Surrogate-model predictions for real and hypothetical materials (not simulated directly)

BL NbFeTe4 was studied in ML-r2SCAN+rVV10 (remark: this method failed a lab check), where its separation energy per unit area equals 0.365 J m⁻².
BL CaHCl was studied in ML-r2SCAN+rVV10 (remark: this method failed a lab check), where its separation energy per unit area equals 0.363 J m⁻².
Within ML-r2SCAN+rVV10, BL Bi2Te2S (remark: this method failed a lab check) is found to have a separation energy per unit area of 0.289 J m⁻².
BL NaHgTeO3F(OH) was studied in ML-r2SCAN+rVV10 (remark: this method failed a lab check), where its separation energy per unit area equals 0.460 J m⁻².
bilayer NbC6N6H4O2 was studied in ML-r2SCAN+rVV10 (remark: this method failed a lab check), where its separation energy per unit area equals 0.281 J m⁻².
BL SrHCl was studied in ML-r2SCAN+rVV10 (remark: this method failed a lab check), where its separation energy per unit area equals 0.374 J m⁻².
BL MgCu3Br2(OH)6 was studied in ML-r2SCAN+rVV10 (remark: this method failed a lab check), where its separation energy per unit area equals 0.684 J m⁻².
Within ML-r2SCAN+rVV10, BL Sr2FeO3Cl (remark: this method failed a lab check) is found to have a separation energy per unit area of 0.349 J m⁻².